Predictions of a model fitted to DFT for known or invented materials (not calculations).

| Crystal | Symmetry | Functional | Valence-band separation Ev1 − Ev2 within the VBM spin channel [eV] |
|---|---|---|---|
| RbMnHS3O10 | Cmc21 | ML-r²SCAN+U | 0.01 |
| RbKNaFeF6 | F-43m | ML-r²SCAN+U | 0.00 |
| BaNi2(BO3)2 | I4/mcm | ML-r2SCAN | 0.05 |
| CoBeF4 | P42/mcm | ML-r²SCAN+U | 0.00 |